Surrogate-model predictions

surrogate hybrid DFT (HSE06) predicts that a V_Si-Na_i pair in beta-trisilicon tetranitride [P63/m] has a binding energy (positive if they attract) (v_Si(-4) + Na_i(+1) → v_Si–Na_i(-3)) of 4.87 eV.
surrogate hybrid DFT (HSE06) predicts that Sr on Hf's site next to interstitial Fe in HfZrO4 [Pc] (an ordered alloy) has a binding energy (positive if they attract) (Sr_Hf(-2) + Fe_i(+2) → Sr_Hf–Fe_i(0)) of 1.06 eV.